# Predictions of a model fitted to DFT (not simulated directly)

formula  symmetry  theory  valence-band hole effective mass [m_0]
tetragonal Tb2Ge2O7 (terbium pyrogermanate)  P4_12_12  ML-r²SCAN  11